Surrogate-model predictions

Calculations on P on O's site next to Zr on Zn's site in InGaZnO4 (P2/m) (an ordered alloy) with estimated HSE06 yield a binding energy (positive if they attract) (Fermi level at mid-gap) of -0.13 eV.

Calculations on La on Hf's site next to interstitial O in monoclinic HfO2 (P21/c) with ML-estimated HSE06 yield a binding energy when E_F lies at mid-gap of 0.17 eV.

With surrogate HSE06, we obtain for Ga at a site normally held by Si in the first coordination shell of Lu occupying one Si site in Si-I a charge-conserving binding energy for Ga_Si(-1) + Lu_Si(+1) → Ga_Si–Lu_Si(0) of 1.12 eV.

Calculations on the Li interstitial next to the Hf_Ti substitutional defect in tetragonal SrTiO3 (I4/mcm) with ML-HSE06 yield an energy released by the reaction Hf_Ti(0) + Li_i(+1) → Hf_Ti–Li_i(+1) of -0.18 eV.